ML estimates for materials that may not exist

crystal; space group; system; functional; tunnelling contribution as a percentage of thermal conductivity
ZrOSCl6; P21/c; at 300 K; ML-r2SCAN meta-GGA; 35.5
Rh2Tc2O7; Fd-3m; temp. 300 K; ML-r2SCAN meta-GGA; 2.3
YCdInS4; Imma; temp. 300 K; ML-r2SCAN meta-GGA; 4.3
Y3ThS7; Imm2; at 300 K; ML-r2SCAN+rVV10; 8.4
PbCl3; P321; temp. 300 K; ML-r2SCAN meta-GGA; 35.7
BaSnSeS; P6_3mc; temp. 300 K; ML-r2SCAN+rVV10; 6.8
Ba6AlGaRh2O12; P2_12_12_1; temp. 300 K; ML-r2SCAN meta-GGA; 20.0
Hg3MnS4; P3m1; at 300 K; ML-r2SCAN meta-GGA; 16.7
CuCo4AlS8; F-43m; temp. 300 K; ML-r2SCAN meta-GGA; 1.1
La2ScAlO6; P2_1/c; temp. 300 K; ML-r2SCAN meta-GGA; 11.1
SrZn2As2; P-3m1; temp. 300 K; ML-r2SCAN meta-GGA; 2.5
YbCuTc2O8; P2/c; temp. 300 K; ML-r2SCAN meta-GGA; 22.5